Estimated by a model fitted to DFT

We ran ML-predicted hybrid DFT (HSE06) on interstitial Co next to interstitial Cr in diamond cubic Si (Fd-3m) and found that its binding energy (positive if they attract) (Co_i(+1) + Cr_i(+1) → Co_i–Cr_i(+2)) is -0.09 eV.